yeah FeBr2.92O0.08 has an ML-estimated band gap of 1.65 eV
yeah orthorhombic CsPbBr2.81Cl0.19 (#62) has an ML-estimated band gap of 2.34 eV
yeah Ce4Fe(BiSe5)2 has an ML-estimated band gap of 1.01 eV
yeah BaBi2O4 has an ML-estimated band gap of 3.33 eV
yeah CeOSbS2 has an ML-estimated band gap of 0.87 eV
yeah orthorhombic Cs3MoO4F (#62) has an ML-estimated band gap of 4.45 eV
yeah trigonal BaMg2As2 (#164) has an ML-estimated band gap of 1.21 eV
yeah Ta11(TiO15)2 has an ML-estimated band gap of 4.12 eV
yeah Y2Sc2CdO7 has an ML-estimated band gap of 5.53 eV
yeah Ba2FeSi2S6O has an ML-estimated band gap of 2.15 eV
yeah Na2MgIn0.06Sn0.94 has an ML-estimated band gap of 0.50 eV
yeah ErLaSe3 has an ML-estimated band gap of 1.77 eV